Estimated by a model fitted to DFT

| crystal | theory | remark | work of separation [J/m²] |
|---|---|---|---|
| orthorhombic ScGe2(010) grown on monoclinic LaTaO4(001) | ML-r²SCAN+rVV10 | this method failed a lab check: work of separation | 1.4 |
| cubic PbSe(111) grown on trigonal CaCd2As2(0001) | ML-r²SCAN+rVV10 | - | 0.65 |
| orthorhombic CaSnO3(100) grown on monoclinic LaTaO4(001) | ML-r²SCAN+rVV10 | - | 1.65 |
| anti-ThCr2Si2-type Gd2BiO2(101) grown on tetragonal Ba4As2O(101) | ML-r²SCAN+rVV10 | this method failed a lab check: work of separation | 1.14 |
| hexagonal TaSi2(0001) grown on rosiaite-type PbSb2O6(11-20) | ML-r²SCAN+rVV10 | this method failed a lab check: work of separation | 2.72 |
| pyrite-type PdAs2(100) grown on tetragonal Ir3Si(001) | ML-r²SCAN+rVV10 | - | 3.21 |
| cubic PrB6(111) grown on hexagonal perovskite Ba5Nb4O15(0001) | ML-r²SCAN+rVV10 | this method failed a lab check: work of separation | 0.95 |
| trigonal GeO2(01-11) grown on orthorhombic Cs2P3(001) | ML-r²SCAN+rVV10 | - | 0.97 |
| face-centered cubic Au(100) grown on orthorhombic LaYO3(100) | ML-r²SCAN+rVV10 | this method failed a lab check: work of separation | 1.07 |
| CaCu5-type YCo5(11-21) grown on B2 YbIn(111) | ML-r²SCAN+rVV10 | - | 2.85 |
| Fm-3m KBr(100) on Pna21 CdP2(100) | ML-r²SCAN+rVV10 | - | 0.32 |
| face-centered cubic Al(111) grown on orthorhombic GeS(100) | ML-r²SCAN+rVV10 | this method failed a lab check: work of separation | 0.56 |
| Fd-3m SrPd2(110) on P31c Si3N4(10-10) | ML-r²SCAN+rVV10 | this method failed a lab check: work of separation | 2.94 |
| Re(0001) deposited on NiSi(011) (MnP structure) | ML-r²SCAN+rVV10 | this method has passed no lab check, and failed one on pairs that react | 4.07 |
| cubic MgRh2O4(100) grown on chalcopyrite CuInTe2(001) | ML-r²SCAN+rVV10 | - | 2.43 |
| cubic BaNbO3(100) grown on cubic SrPd2(100) | ML-r²SCAN+rVV10 | - | 1.84 |